A fitted model's guesses for real and hypothetical materials (not first-principles results):

[ML-r2SCAN+rVV10] monoclinic LiYTeSe (space group P2₁): highest longitudinal phonon frequency at gamma = 325 cm-1
[ML-r2SCAN meta-GGA] monoclinic magnesium manganese platinum telluride (MgMn₂Pt₉Te₂) (space group C2/m): size of the spin polarisation at Fermi level = 0.4 %
[ML-r2SCAN meta-GGA] tetragonal Ag₃NiCr₄Mn₁₂Hf₂₀ (space group P4/mmm), neutral manganese vacancy defect, Mn-rich: unrelaxed formation energy = 1.30 eV
[ML-r2SCAN meta-GGA] cubic titanium manganese carbide (TiMn₃C) (space group Pm3̄m): interband ε2 (0.75 eV) = 32.8